These calculated values have been blurred a little, so none is exact

crystal	case	method	result
monoclinic HfO2	single F atom replacing O paired with the In_Hf substitutional defect at nearest-neighbour distance	approximate HSE06	binding energy associated with F_O(-1) + In_Hf(-1) → F_O–In_Hf(-2) 1.07 eV
β-Ga2O3	S on O's site next to Sn on Ga's site	approximate HSE06	binding energy of the pair in charge state +1 -0.2 eV